Estimates, from a fitted model

Table. ML-estimated out-of-plane lattice constant [ångströms].
Rb₃Hf₁₅S₁₇ (P6₃/m, #176): 7.3
LuGeN (P4/nmm, #129): 9.1
Fe₃.₉₆EuGe₃Ir₀.₀₄ (P4/mmm, #123): 6.3
Ta₂FeAl₂ (P4/mbm, #127): 4.46
GeN₃ (P6₃/mmc, #194): 8.0
Sr₂Ir₀.₅₇Rh₀.₄₃O₄ (I4₁/a, #88): 13.1
ordered K₂.₇₅Na₀.₂₅CrO₄ (I-42m, #121): 9.2
Fe2CaO2F2 (I4/mmm): 9.0
BiPtAu (P6₃/mmc, #194): 7.8
Tl₂HfH₆ (P-3m1, #164): 6.0
Ag₃As₀.₈Sb₀.₂S₃ (R3c, #161): 9.3
Ti₂Au₂In (P4₂/mnm, #136): 5.4
GdNiAs (I4/mmm, #139): 8.2
Ag2AlGaSe4 (I-4): 10.9
HfCr₀.₁₁Ga₁.₈₉ (P6₃/mmc, #194): 8.5
RbNaMgS₂ (I4/mmm, #139): 11.2